Surrogate-model predictions

## tetragonal Nb₄O₅ (100) on a tetragonal NiF₂ (110) substrate
ML-estimated r2SCAN+rVV10 results
remark: this method failed a lab check: work of separation
interface separation energy: 1.5 J/m^2

## tetragonal Ta₂Si (101) on a marcasite-type NiSb₂ (110) substrate
ML-estimated r2SCAN+rVV10 results
interface separation energy: 3.1 J/m^2

## Fd-3m LuIr2(110) on R-3c IrF3(01-12)
ML-estimated r2SCAN+rVV10 results
remark: this method failed a lab check: work of separation
interface separation energy: 2.8 J/m^2

## Pd (001)/Ta₃N₅ (011)
ML-estimated r2SCAN+rVV10 results
remark: this method failed its lab check
work of interfacial separation per unit area: 2.1 J/m^2

## tetragonal ZnF₂ (100) on a rhombohedral RbLuSe₂ (10-14) substrate
ML-estimated r2SCAN+rVV10 results
interface separation energy: 0.8 J/m^2

## I4/mcm CuAl2(101) on R-3m Sr2NBr(10-11)
ML-estimated r2SCAN+rVV10 results
remark: this method failed a lab check: work of separation
interface separation energy: 0.6 J/m^2

## tetragonal Ta₂Se (001) on a rhombohedral ScAlCO (01-12) substrate
ML-estimated r2SCAN+rVV10 results
remark: this method failed a lab check: work of separation
interface separation energy: 0.5 J/m^2

## hexagonal Be (10-10) on a hexagonal ScB₂ (11-20) substrate
ML-estimated r2SCAN+rVV10 results
interface separation energy: 3.7 J/m^2

## monoclinic Ta₆S (100) on a monoclinic ZrS₃ (001) substrate
ML-estimated r2SCAN+rVV10 results
remark: this method failed a lab check: work of separation
interface separation energy: 2.6 J/m^2

## monoclinic CuAl (11-2) on a zinc-blende AlSb (110) substrate
ML-estimated r2SCAN+rVV10 results
remark: this method failed a lab check: work of separation
interface separation energy: 1.6 J/m^2

## Rh (111)/TaN-terminated ε-TaN-structured TaN (11−21)
ML-estimated r2SCAN+rVV10 results
remark: this method has passed no lab check, and failed one on pairs that react
work of interfacial separation per unit area: 4.1 J/m^2

## fcc Au (111) on a rhombohedral RbHoO₂ (0001) substrate
ML-estimated r2SCAN+rVV10 results
remark: this method failed a lab check: work of separation
interface separation energy: 0.5 J/m^2

## fcc Al (100) on a cubic AcH₂ (111) substrate
ML-estimated r2SCAN+rVV10 results
interface separation energy: 1.4 J/m^2

## TiSi₂ (001) [Cmcm] on a marcasite-type OsSb₂ (101) substrate
ML-estimated r2SCAN+rVV10 results
remark: this method failed a lab check: work of separation
interface separation energy: 2.2 J/m^2

## tetragonal YPO₄ (110) on an orthorhombic As₂SO₆ (001) substrate
ML-estimated r2SCAN+rVV10 results
interface separation energy: 0.5 J/m^2

## Na (110)/Zr-terminated SrZrO₃ (101)
ML-estimated r2SCAN+rVV10 results
remark: this method failed a lab check: a work of adhesion's change between two substrates
work of interfacial separation per unit area: 0.7 J/m^2